Machine-learning estimates, not calculations

{"formula": "IGZO (InGaZnO4)", "sg": "P2/m", "case": "phosphorus–rhenium complex (P_Zn–Re_Zn), ordered alloy structure", "xc": "ML-estimated HSE", "pairing energy (isolated defects minus complex) for (P_Zn–Re_Zn)^+1 from P_Zn^+1 + Re_Zn^+1 + e⁻ [eV]": 0.17}
{"formula": "molybdenite (molybdenum disulphide)", "sg": "P63/mmc", "case": "oxygen–oxygen complex (O_i–O_i)", "xc": "estimated HSE", "pairing energy (isolated defects minus complex) for neutral defects [eV]": 0.34}
{"formula": "4H-silicon carbide", "case": "phosphorus–vacancy complex (P_Si–v_C)", "xc": "ML-estimated HSE", "pairing energy (isolated defects minus complex) for neutral defects [eV]": 2.41}
{"formula": "HfO2", "sg": "Pca21", "case": "Nb on Hf's site next to Si on Hf's site", "xc": "ML-HSE", "pairing energy (isolated defects minus complex) for (Nb_Hf–Si_Hf)^-3 from Nb_Hf^-1 + Si_Hf^-2 [eV]": -0.12}
{"formula": "β-gallium(III) oxide", "sg": "C2/m", "case": "carbon–nitrogen complex (C_Ga–N_O)", "xc": "estimated HSE", "pairing energy (isolated defects minus complex) for (C_Ga–N_O)^+2 from C_Ga^+1 + N_O^+1 [eV]": 0.94}
{"formula": "rutile SnO2", "sg": "P42/mnm", "case": "Ca on Sn's site next to Mg on Sn's site", "xc": "estimated HSE", "pairing energy (isolated defects minus complex) for (Ca_Sn–Mg_Sn)^-3 from Ca_Sn^-2 + Mg_Sn^-1 [eV]": -0.13}
{"formula": "indium phosphide (InP)", "case": "arsenic–phosphorus complex (As_In–P_In)", "xc": "ML-HSE", "pairing energy (isolated defects minus complex) for neutral defects [eV]": 0.57}
{"formula": "rhombohedral LAO", "case": "carbon–tin complex (C_La–Sn_Al)", "xc": "ML-predicted HSE", "pairing energy (isolated defects minus complex) for (C_La–Sn_Al)^+3 from C_La^+2 + Sn_Al^+1 [eV]": 0.19}
{"formula": "gallium nitride (GaN)", "case": "indium–chlorine complex (In_Ga–Cl_i)", "xc": "ML-predicted HSE", "pairing energy (isolated defects minus complex) for (In_Ga–Cl_i)^-1 from In_Ga^0 + Cl_i^-1 [eV]": 0.23}
{"formula": "hexagonal lanthana", "case": "barium–carbon complex (Ba_La–C_O)", "xc": "ML-predicted HSE", "pairing energy (isolated defects minus complex) for (Ba_La–C_O)^+5 from Ba_La^-1 + C_O^+6 [eV]": 1.32}
{"formula": "aluminum nitride (AlN)", "case": "scandium–tantalum complex (Sc_Al–Ta_Al)", "xc": "ML-predicted HSE", "pairing energy (isolated defects minus complex) for (Sc_Al–Ta_Al)^+1 from Sc_Al^0 + Ta_Al^+1 [eV]": 0.28}
{"formula": "alpha-quartz GeO2", "sg": "P3121", "case": "S on O's site next to a vacancy of Ge", "xc": "ML-estimated HSE", "pairing energy (isolated defects minus complex) for (S_O–v_Ge)^+2 from S_O^+2 + v_Ge^0 [eV]": 7.48}
{"formula": "alpha-Al2O3", "sg": "R-3c", "case": "Ga on Al's site next to interstitial Ni", "xc": "ML-HSE", "pairing energy (isolated defects minus complex) for (Ga_Al–Ni_i)^0 from Ga_Al^0 + Ni_i^0 [eV]": 0.32}
{"formula": "baddeleyite (zirconium dioxide)", "case": "magnesium–tin complex (Mg_Zr–Sn_Zr)", "xc": "ML-HSE", "pairing energy (isolated defects minus complex) for (Mg_Zr–Sn_Zr)^-4 from Mg_Zr^-2 + Sn_Zr^-2 [eV]": -0.41}
{"formula": "2H-tungsten diselenide", "sg": "P63/mmc", "case": "nickel–silicon complex (Ni_W–Si_Se)", "xc": "estimated HSE", "pairing energy (isolated defects minus complex) for (Ni_W–Si_Se)^0 from Ni_W^0 + Si_Se^0 [eV]": 0.64}
{"formula": "rutile (titanium dioxide)", "case": "copper–fluorine complex (Cu_Ti–F_O)", "xc": "ML-estimated HSE", "pairing energy (isolated defects minus complex) for neutral defects [eV]": 2.97}
{"formula": "bixbyite indium(III) oxide", "sg": "Ia-3", "case": "aluminum–copper complex (Al_In–Cu_In)", "xc": "estimated HSE", "pairing energy (isolated defects minus complex) for neutral defects [eV]": 0.17}
{"formula": "zinc-blende SiGe", "sg": "F-43m", "case": "nitrogen–oxygen complex (N_Si–O_Si), ordered alloy structure", "xc": "estimated HSE", "pairing energy (isolated defects minus complex) for (N_Si–O_Si)^-1 from N_Si^-1 + O_Si^0 [eV]": 0.74}
{"formula": "gallium arsenide (GaAs)", "case": "tin–chromium complex (Sn_Ga–Cr_i)", "xc": "ML-predicted HSE", "pairing energy (isolated defects minus complex) for E_F = E_v + E_g/2 [eV]": -0.24}
{"formula": "carbon (C)", "sg": "Fd-3m", "case": "phosphorus–antimony complex (P_C–Sb_C)", "xc": "surrogate HSE", "pairing energy (isolated defects minus complex) for (P_C–Sb_C)^+2 from P_C^+1 + Sb_C^+1 [eV]": -3.35}
{"formula": "wurtzite ZnO", "sg": "P63mc", "case": "Te on O's site next to Zr on Zn's site", "xc": "estimated HSE", "pairing energy (isolated defects minus complex) for (Te_O–Zr_Zn)^+2 from Te_O^0 + Zr_Zn^+2 [eV]": 0.02}
{"formula": "diamond-cubic Ge", "sg": "Fd-3m", "case": "Sb on Ge's site next to interstitial Li", "xc": "estimated HSE", "pairing energy (isolated defects minus complex) for n-type limit, E_F = E_c [eV]": -0.08}
{"formula": "sinoite (disilicon dinitride oxide)", "case": "vacancy–hydrogen complex (v_O–H_i)", "xc": "ML-HSE", "pairing energy (isolated defects minus complex) for (v_O–H_i)^-3 from v_O^-2 + H_i^-1 [eV]": -0.27}
{"formula": "cubic Y2O3", "sg": "Ia-3", "case": "Al on Y's site next to Cl on O's site", "xc": "ML-predicted HSE", "pairing energy (isolated defects minus complex) for neutral defects [eV]": 1.28}